Machine-learning estimates, not calculations

Crystal; Symmetry; Case; Functional; Migration barrier [eV]
monoclinic HfO₂; P2₁/c, #14; v_Hf-mediated In_Hf diffusion, charge state -5; ML-estimated r²SCAN; 2.32
4H-SiC; P6₃mc, #186; Inᵢ diffusion, charge state 0; ML-estimated r²SCAN; 1.94